Neural-network predictions for possibly hypothetical materials.

* Mo(100) contact to InSe monolayer: ML-r2SCAN+rVV10 Wad (unrelaxed) 4.78 J/m2